Surrogate-model predictions

## P63/mmc Ho(10-10)/C2/c Pd5B2(100) interface
ML-r2SCAN+rVV10 results
work of separation: 3.86 J/m²

## Pm-3m TmTl(110)/Fm-3m Al(100) interface
ML-r2SCAN+rVV10 results
work of separation: 1.88 J/m²

## Pbcn W2C(101)/R-3m Bi4Te3(10-11) interface
ML-r2SCAN+rVV10 results
remark: this method failed a lab check: work of separation
work of separation: 2.17 J/m²

## R-3m NaTmS2(0001)/Fm-3m MgSe(100) interface
ML-r2SCAN+rVV10 results
work of separation: 0.33 J/m²

## P63/mmc InSe(0001)/P63/mmc MoSe2(0001) interface
ML-r2SCAN+rVV10 results
work of separation: 0.27 J/m²

## Fm-3m Co(111)/Im-3m K(100) interface
ML-r2SCAN+rVV10 results
work of separation: 1.15 J/m²

## Fd-3m HfMo2(100)/Pm-3m YAg(110) interface
ML-r2SCAN+rVV10 results
work of separation: 3.28 J/m²

## Fm-3m YSe(100)/I4/mcm W2B(211) interface
ML-r2SCAN+rVV10 results
work of separation: 2.28 J/m²

## Fd-3m ZnGa2O4(100) on I4/mmm Ba2ZnN2(001)
ML-r2SCAN+rVV10 results
work of separation: 1.89 J/m²

## Fm-3m NiSi2(111)/Pnma PdSi(101) interface
ML-r2SCAN+rVV10 results
work of separation: 2.06 J/m²

## Pm-3m YbHg(111)/Cmcm Zr3AlN(010) interface
ML-r2SCAN+rVV10 results
work of separation: 2.61 J/m²

## P-3m1 Ta2C(0001)/Pm-3m TbMg(111) interface
ML-r2SCAN+rVV10 results
work of separation: 2.86 J/m²